Within ML-r2SCAN with hybrid band edges, amorphous B₀.₆La₀.₄O₀.₉₁N₀.₃₉ on top of 4H-SiC (remark: a learned potential made the glass; this method failed a lab check) is found to have a conduction band discontinuity (barrier for electrons) of 1.2 eV.
amorphous Zr₀.₇Zn₀.₃O₁.₂₄N₀.₃₁ on top of single-layer WS₂ was studied in ML-r2SCAN with hybrid band edges (remark: a learned potential made the glass; this method failed a lab check), where its conduction band discontinuity (barrier for electrons) equals 1.5 eV.
amorphous Ga₂Hf₂O₇ on top of SiGe was studied in ML-r2SCAN with hybrid band edges (remark: a learned potential made the glass; this method failed a lab check), where its conduction band discontinuity (barrier for electrons) equals 1.1 eV.
Within ML-r2SCAN with hybrid band edges, amorphous Al₀.₅Si₀.₅O₁.₀₇N₀.₄₆ on top of InAs (remark: a learned potential made the glass; this method failed a lab check) is found to have a conduction band discontinuity (barrier for electrons) of 4.0 eV.
Within ML-r2SCAN with hybrid band edges, amorphous Ta₀.₈P₀.₂O₂.₃ on top of GaN (remark: a learned potential made the glass; this method failed a lab check) is found to have a conduction band discontinuity (barrier for electrons) of 1.5 eV.
amorphous Hf₀.₇Al₀.₃O₁.₈₅ on top of SiGe was studied in ML-r2SCAN with hybrid band edges (remark: a learned potential made the glass; this method failed a lab check), where its conduction band discontinuity (barrier for electrons) equals 2.1 eV.
amorphous BeSiO₃ on top of 4H-SiC was studied in ML-r2SCAN with hybrid band edges (remark: a learned potential made the glass; this method failed a lab check), where its conduction band discontinuity (barrier for electrons) equals 2.6 eV.
Within ML-r2SCAN with hybrid band edges, amorphous Ta₀.₇La₀.₃O₁.₃₄N₀.₅₇ on top of GaN (remark: a learned potential made the glass; this method failed a lab check) is found to have a conduction band discontinuity (barrier for electrons) of 0.9 eV.